Values estimated by a neural network for possibly hypothetical materials (not simulated directly).

ML-DFT-r2SCAN run on Rh/AlGaN₂(0001̄) metal-semiconductor junction finished: specific interface energy γi = 1.36 J m-2
ML-DFT-r2SCAN run on PtSn₄/CdSe(101̄0) metal-semiconductor junction finished: specific interface energy γi = 0.50 J m-2
ML-DFT-r2SCAN run on NiB/c-BN(001) metal-semiconductor junction finished: specific interface energy γi = 3.86 J m-2
ML-DFT-r2SCAN run on Lu₃Si₅/GaP(110) metal-semiconductor junction finished: specific interface energy γi = 0.02 J m-2